# Values estimated by a neural network for known or invented materials

WPt₃ (201̄) surface (C2/m, #12) | ML-r²SCAN | work function 5.3 eV
ScAgGa2 (Pnma) | ML-r²SCAN | mean linear CTE at 300 K 15 ppm/K
scheelite-type ScPO₄, native P interstitial, under the most favorable growth conditions for the defect | ML-r2SCAN with HSE06 band edges (remark: further charges may be stable) | defect formation enthalpy with the Fermi energy at midgap 5.6 eV
ScSb3Te6 (Pm), (001) surface | ML-r2SCAN+rVV10 | IP 5.2 eV
amorphous Ge₃₉Se₂₁S₄₀ (at.%) | ML-r2SCAN+rVV10 (remark: a learned potential made the glass) | elastic modulus 23 GPa
MnRuZn₃ (P3m1, #156) | ML-r²SCAN | estimated band gap 0.0 eV
WRe3C4 (P-6m2), (0001) surface | ML-PBEsol | work function 4.8 eV
Ba₂MgTeO₆ (112) surface (I4/m, #87) | ML-r2SCAN+U+rVV10 | IP 6.0 eV
Mg0.3125Zn0.6875O/AlN on GaN(0001) | ML-HSE06+SOC (remark: this method failed a lab check) | barrier height for electrons going from Mg₀.₃₁₂₅Zn₀.₆₈₇₅O to AlN 1.3 eV
InAgSn (P6₃mc, #186) | ML-r²SCAN | resistivity ρ at 300 K 19 μΩ-cm
Ca5MgSe6 (C2/m), interstitial Ca | ML-r2SCAN+rVV10 with HSE06 band edges (remark: further charges may be stable) | ε(+1/0) − Ev 3.0 eV
amorphous Hf77Nb18Ni5 oxide | ML-r2SCAN+rVV10 (remark: a learned potential made the glass) | mass density ρm 8.4 g/cm^3